# Values estimated by a neural network for possibly hypothetical materials

1. Ba3Sr6Ca [P2_1/m]: ML-r2SCAN formation energy 0.02 eV/atom
2. Th4TiSn3O16 [P-31m]: ML-r2SCAN formation energy -3.12 eV/atom
3. Na8Hg16Ga7SbTe32 [I-42m]: ML-HSEsol formation energy -0.43 eV/atom
4. TiSnO4 [Pbcn]: ML-r2SCAN formation energy -2.59 eV/atom